Rough figures, taken from calculations and perturbed at random

approximate HSE06 gives the Al_Hf-V_O complex in monoclinic HfO2 (remark: at or just beyond a band edge in HSE06) a ε(-2/-3) measured down from the conduction band edge of 0.01 eV.
approximate HSE06 predicts that carbon migration by the vacancy mechanism in SiO2 [P3221] (α-quartz, on O's site, paired with a vacancy of O, charge -2) (remark: The r2SCAN search in the smaller supercell gave a path whose top lies 0.4 eV above this path's highest saddle in that same cell; In r2SCAN a form with the empty site further from the guest, or the host further rearranged, lies up to 0.8 eV below the lowest compact form; The r2SCAN search in 72 sites also met a path whose top is at only about 4.2 eV; The lowest form's or the saddle's largest moves, in the smaller cell and then in HSE06, add up to over 0.8 Å, so HSE06's value is less sure) has a migration barrier (along [0 0 1]) of 4.69 eV.
approximate HSE06 predicts that the nearest-neighbour pair of interstitial O and the H interstitial in α-Al2O3 has a thermodynamic +1/-1 level above the valence band of 3.57 eV.
approximate HSE06 gives a nitrogen interstitial beside a Ga_Al substitution in wurtzite AlN [P63mc] an equilibrium binding energy at the conduction band's bottom of 0.11 eV.
approximate HSE06 gives O at an interstitial site immediately neighbouring Te substituting for Si in diamond cubic Si [Fd-3m] a binding energy (positive if they attract) (Te_Si(+1) + O_i(0) → Te_Si–O_i(+1)) of -0.02 eV.
approximate HSE06 predicts that Se on As's site next to Zn on Ga's site in zinc-blende GaAs has a binding energy (positive if they attract) (between neutral defects) of 1.62 eV.
approximate HSE06 predicts that C at an O site next to C in place of one O atom in m-ZrO2 (remark: C_O–C_O(+8) has rearranged away from the named sites; C_O–C_O(+8) may not be converged; the host may rearrange around C_O(+4); a level of C_O–C_O may be missing) has a defect-pair binding energy for C_O(+4) + C_O(+4) → C_O–C_O(+8) of -0.94 eV.